According to ML-r2SCAN, monoclinic YNb₄ in C2/m has a universal anisotropy index (5G_V/G_R + K_V/K_R − 6) of 1.22.
According to ML-r2SCAN+rVV10, SnGe2Bi6S12 in Aea2 has a universal anisotropy index (5G_V/G_R + K_V/K_R − 6) of 1.07.
According to ML-r2SCAN+rVV10, rhombohedral Sr₂La₂As₃ in R3̄m has a universal anisotropy index (5G_V/G_R + K_V/K_R − 6) of 2.23.
At the ML-r2SCAN level, orthorhombic ReNiRuZn in Pmmm shows a universal anisotropy index (5G_V/G_R + K_V/K_R − 6) of 1.44.
According to ML-r2SCAN, tetragonal Fe₃InAl₄ in P4/mmm has a universal anisotropy index (5G_V/G_R + K_V/K_R − 6) of 0.85.
According to ML-r2SCAN, Ba5Ca5La2Ni2Pt2 in Pca21 has a universal anisotropy index (5G_V/G_R + K_V/K_R − 6) of 0.41.
According to ML-r2SCAN, orthorhombic NiAuIn₂ in Imm2 has a universal anisotropy index (5G_V/G_R + K_V/K_R − 6) of 1.07.
According to ML-r2SCAN+U, rhombohedral SrCa₃(CO₃)₄ in R3 has a universal anisotropy index (5G_V/G_R + K_V/K_R − 6) of 1.98.
According to ML-r2SCAN+rVV10, monoclinic SrAgSbO₃ in P2₁/m has a universal anisotropy index (5G_V/G_R + K_V/K_R − 6) of 4.3.
According to ML-r2SCAN, CsLi2NiO2 in P21/c has a universal anisotropy index (5G_V/G_R + K_V/K_R − 6) of 2.9.
According to ML-r2SCAN, orthorhombic RhAu₅ in Immm has a universal anisotropy index (5G_V/G_R + K_V/K_R − 6) of 1.74.
At the ML-r2SCAN level, tetragonal Mg₄CrNi₅ in P4/mmm shows a universal anisotropy index (5G_V/G_R + K_V/K_R − 6) of 1.58.